Estimates, from a fitted model

# ML-estimated mean atomic volume [Å³]; ML-estimated energy of formation [eV/atom]; ML-estimated total thermal conductivity [W/(m K)]
C2SeN2O2: 16.03 0.03 2.19
SrMgSF: 18.63 -2.70 10.0
La2Ag2C3O10: 12.85 -2.06 1.20
RbNbPBrO8: 16.23 -1.78 1.44
TaSO2F5: 15.40 -2.48 1.23
Gd4FeAu12: 19.29 -0.57 15.7
HgH4C6N6: 14.34 0.34 1.81
NdS2As2: 22.3 -1.29 1.59